{"formula": "MoCu5", "sg": "P4/mmm, No. 123", "xc": "ML-r²SCAN", "D(EF) [per eV per atom]": 0.415}